# Learned estimates of DFT results for materials that may not exist (not calculations)

ML-r2SCAN+rVV10 run on HgCdSe2 (R3m), (11-20)-oriented surface, from the bulk band edges finished: ionisation energy = 5.62 eV
ML-DFT-r2SCAN run on Bi6SO12 (R-3) (remark: without LO-TO splitting) finished: highest phonon wavenumber at q = 0 (without LO–TO splitting) = 819 cm^-1
ML-DFT-HSE06 run on Ra3Ir2O9 (R-3m) finished: predicted energy gap = 2.16 eV
ML-DFT-r2SCAN run on Hf15NbB2Au7C7 (P63/mmc) finished: plasma frequency = 2.62 eV